Predictions of a model fitted to DFT for possibly hypothetical materials (not first-principles results)

formula; space group; theory; result
Fe6Si2Ni31Ir; #8; ML-r2SCAN; plasma frequency 3.89 eV
Nb8Ru2Ba4K5O30; #83; ML-r2SCAN; plasma frequency 1.45 eV
InCoSc; #63; ML-r2SCAN; plasma frequency 2.90 eV
Y3Fe6Ni9Ge9Pd16; #1; ML-r2SCAN; plasma frequency 2.33 eV
Cr5Ge3C; #193; ML-r2SCAN; plasma frequency 1.97 eV
NiRh2Ir; P4mm; ML-r2SCAN; plasma frequency 6.42 eV
Mg3In4Sn; C2/m; ML-r2SCAN, from the Fermi surface; directionally averaged Drude plasma energy 7.63 eV
HgZn2CuSe4; #121; ML-r2SCAN; plasma frequency 2.72 eV
Al3FeEr4; #123; ML-r2SCAN; plasma frequency 3.36 eV
IrMoZn2Nb2Ti4; #174; ML-r2SCAN; plasma frequency 2.89 eV
Fe16Hf6Si7; #225; ML-r2SCAN; plasma frequency 1.68 eV
Ba2Ti3Al; Fmmm; ML-r2SCAN; plasma frequency 1.83 eV
AgCu3Al2Zr6; #38; ML-r2SCAN; plasma frequency 2.40 eV
VNbAg2S4; #187; ML-r2SCAN; r2SCAN plasma frequency 0.47 eV
ZnAu3Ti2; #65; ML-r2SCAN; plasma frequency 3.64 eV
La8GePdS6; C2/m; ML-r2SCAN+rVV10; plasma frequency 2.44 eV
Mn9Ti2Zr; #12; ML-r2SCAN; plasma frequency 1.37 eV
Sc3MnSi2Ni6; Pmmn; ML-r2SCAN; plasma frequency 2.64 eV
Pt2Zn9Ba; #141; ML-r2SCAN; plasma frequency 3.39 eV
CoFeCrSe6; #146; ML-r2SCAN; plasma frequency 1.46 eV
Ta4PtZn2; Immm; ML-r2SCAN; plasma frequency 4.31 eV
Zn4La2SrP4; #47; ML-r2SCAN; plasma frequency 2.57 eV
Ti10Zr3B2N5; #164; ML-r2SCAN; plasma frequency 2.50 eV
ZrScC; #14; ML-r2SCAN; plasma frequency 2.36 eV
Y3Hf2AlGa10Cu3; Immm; ML-r2SCAN; plasma frequency 3.34 eV
In8Mg2Ca; #12; ML-r2SCAN; plasma frequency 5.94 eV
PdTlV2; #123; ML-r2SCAN; plasma frequency 3.34 eV
Ir2Ac2O7; #227; ML-r2SCAN; plasma frequency 1.53 eV
Mn3Al4Mo10Ru3; P4/mmm; ML-r2SCAN; plasma frequency 2.98 eV
Cu3La2Si; #69; ML-r2SCAN; plasma frequency 2.82 eV
Ga3Sn5; Cmmm; ML-r2SCAN; plasma frequency 9.19 eV
Pd3CoSe6; #146; ML-r2SCAN; plasma frequency 2.47 eV